Properties predicted by machine learning for materials that may not exist:

pyrochlore gadolinium ruthenate (100) covered by cadmium diphosphide (100)
functional: ML-r2SCAN+rVV10 with HSE06 band edges
remark: 4f levels left out
valence offset (film less substrate): 0.53 eV

indium antimonide (100) covered by silica(001) (P41212)
functional: ML-r2SCAN+rVV10 with HSE06 band edges
valence offset (film less substrate): -4.19 eV

barium tungstate (001) covered by t-ZrO2(100)
functional: ML-r2SCAN+rVV10 with HSE06 band edges
valence offset (film less substrate): 1.09 eV

ferroelectric orthorhombic hafnium oxide (110) covered by barium oxide (100), fit 2
functional: ML-r2SCAN+rVV10 with HSE06 band edges
valence offset (film less substrate): 0.99 eV